Estimated by a model fitted to DFT

Crystal & Space group & Case & Method & Result \\
\hline
alpha-quartz silicon(IV) oxide & - & Te-on-O substitution next to an O vacancy defect & ML-estimated HSE06 hybrid DFT & Eb (Fermi level at the conduction band minimum, > 0 is attractive) 1.45 eV \\
AlN (aluminium nitride) & - & C in an interstitial position next to Fe in an interstitial position & ML-predicted HSE06 hybrid DFT & Eb (C_i^{×} + Fe_i^{•} -> (C_i-Fe_i)^{•}, > 0 is attractive) 1.3 eV \\
monoclinic hafnium(IV) oxide & - & Al-on-Hf substitution next to the O self-interstitial & ML-HSE06 hybrid DFT & Eb (Al_Hf^{×} + O_i^{••} -> (Al_Hf-O_i)^{••}, > 0 is attractive) 1.24 eV \\
4H-carborundum & - & F-on-C substitution next to a S-on-C substitution & ML-predicted HSE06 hybrid DFT & Eb (F_C^{×} + S_C^{×} -> (F_C-S_C)^{×}, > 0 is attractive) 1.71 eV \\
wurtzite GaN & P63mc & Ge on Ga's site next to interstitial Co & ML-predicted HSE06 hybrid DFT & Eb (Ge_Ga^{•} + Co_i^{•} -> (Ge_Ga-Co_i)^{••}, > 0 is attractive) -0.54 eV \\
HfZrO4 (hafnium zirconate) & No. 7 & Y-on-Zr substitution next to the Zr self-interstitial, an ordered alloy & ML-predicted HSE06 hybrid DFT & Eb (neutral defects, > 0 is attractive) 4.27 eV \\